Within ML-r2SCAN, Zr3HfN4 (Pm-3m) is found to have an rms Fermi velocity ⟨v_F²⟩^(1/2) of 10 ×10⁵ m/s. Ca₃Hf₄Zn₄GaIr₁₀ (R3m) was studied in ML-r2SCAN, where its rms Fermi velocity ⟨v_F²⟩^(1/2) equals 3.9 ×10⁵ m/s. Y₂Ga₃Cu₉Pt₂Au₂ (P6̄m2) was studied in ML-r2SCAN, where its rms Fermi velocity ⟨v_F²⟩^(1/2) equals 5.7 ×10⁵ m/s. Sc₅SnBi₄ (I4/m) was studied in ML-r2SCAN+rVV10, where its rms Fermi velocity ⟨v_F²⟩^(1/2) equals 6.2 ×10⁵ m/s. Within ML-r2SCAN, Ti3CrGa2 (Cmmm) is found to have an rms Fermi velocity ⟨v_F²⟩^(1/2) of 2.4 ×10⁵ m/s. Within ML-r2SCAN, Ti₂MnAl₆Pt₉ (P6₃/mmc) is found to have an rms Fermi velocity ⟨v_F²⟩^(1/2) of 3.5 ×10⁵ m/s. Sr₂Mn₅Al₃Ir₃Pd₂ (P2₁/m) was studied in ML-r2SCAN, where its rms Fermi velocity ⟨v_F²⟩^(1/2) equals 2.9 ×10⁵ m/s. Y₂MgNi₃Yb₄ (P4̄m2) was studied in ML-r2SCAN, where its rms Fermi velocity ⟨v_F²⟩^(1/2) equals 2.1 ×10⁵ m/s. Within ML-r2SCAN, Mn₈Cu₄Sb₆P₃C₃ (Pm) is found to have an rms Fermi velocity ⟨v_F²⟩^(1/2) of 3.1 ×10⁵ m/s. Within ML-r2SCAN, ZrNiP (Cmcm) is found to have an rms Fermi velocity ⟨v_F²⟩^(1/2) of 3.5 ×10⁵ m/s. Within ML-r2SCAN, Sc₃Zn₂Pt (Pm) is found to have an rms Fermi velocity ⟨v_F²⟩^(1/2) of 3.5 ×10⁵ m/s. Nb16Co2MoIr2 (Cmmm) was studied in ML-r2SCAN, where its rms Fermi velocity ⟨v_F²⟩^(1/2) equals 3.7 ×10⁵ m/s. Within ML-r2SCAN, ScHfZrCu (P4mm) is found to have an rms Fermi velocity ⟨v_F²⟩^(1/2) of 2.9 ×10⁵ m/s. Sr9Hf3Cu32Ge4 (P4/mmm) was studied in ML-r2SCAN, where its rms Fermi velocity ⟨v_F²⟩^(1/2) equals 4.1 ×10⁵ m/s. Within ML-r2SCAN, Y₄ZnCoSi₂Se (P1) is found to have an rms Fermi velocity ⟨v_F²⟩^(1/2) of 2.2 ×10⁵ m/s. Sc₆Mg₂₂Al (I4̄) was studied in ML-r2SCAN, where its rms Fermi velocity ⟨v_F²⟩^(1/2) equals 3.0 ×10⁵ m/s. Within ML-r2SCAN, La3Si2 (P4/mbm) is found to have an rms Fermi velocity ⟨v_F²⟩^(1/2) of 2.5 ×10⁵ m/s. Within ML-r2SCAN, CoPt₂Ir₃ (C2/m) is found to have an rms Fermi velocity ⟨v_F²⟩^(1/2) of 4.1 ×10⁵ m/s. YCu₂Zn (R3m) was studied in ML-r2SCAN, where its rms Fermi velocity ⟨v_F²⟩^(1/2) equals 6.0 ×10⁵ m/s. Hf2CN (R-3m) was studied in ML-r2SCAN, where its rms Fermi velocity ⟨v_F²⟩^(1/2) equals 10 ×10⁵ m/s. HfGe (Cm) was studied in ML-r2SCAN, where its rms Fermi velocity ⟨v_F²⟩^(1/2) equals 4.4 ×10⁵ m/s. Al9Zn5Ir6 (I4/mmm) was studied in ML-r2SCAN, where its rms Fermi velocity ⟨v_F²⟩^(1/2) equals 5.9 ×10⁵ m/s. Er3Se2S2 (Pm) was studied in ML-r2SCAN, where its rms Fermi velocity ⟨v_F²⟩^(1/2) equals 6.2 ×10⁵ m/s. Li2GaHgPb2Au (C2) was studied in ML-r2SCAN, where its rms Fermi velocity ⟨v_F²⟩^(1/2) equals 7.5 ×10⁵ m/s. CaYbTmAt (R3m) was studied in ML-r2SCAN+rVV10, where its rms Fermi velocity ⟨v_F²⟩^(1/2) equals 1.9 ×10⁵ m/s. Pd₃AgBi (Cm) was studied in ML-r2SCAN, where its rms Fermi velocity ⟨v_F²⟩^(1/2) equals 5.9 ×10⁵ m/s. LuMgBC (P-6m2) was studied in ML-r2SCAN, where its rms Fermi velocity ⟨v_F²⟩^(1/2) equals 5.4 ×10⁵ m/s. Within ML-r2SCAN, Al₂Ga₂Si (I4/m) is found to have an rms Fermi velocity ⟨v_F²⟩^(1/2) of 11 ×10⁵ m/s. Ti₄Ta₃N₈ (P1̄) was studied in ML-r2SCAN, where its rms Fermi velocity ⟨v_F²⟩^(1/2) equals 5.2 ×10⁵ m/s. YZrAl2 (Pmmm) was studied in ML-r2SCAN, where its rms Fermi velocity ⟨v_F²⟩^(1/2) equals 4.3 ×10⁵ m/s. Within ML-r2SCAN, SrCu3C2 (P6/mmm) is found to have an rms Fermi velocity ⟨v_F²⟩^(1/2) of 6.0 ×10⁵ m/s. Ra₃La₄I₈ (C2/m) was studied in ML-r2SCAN+rVV10, where its rms Fermi velocity ⟨v_F²⟩^(1/2) equals 3.0 ×10⁵ m/s.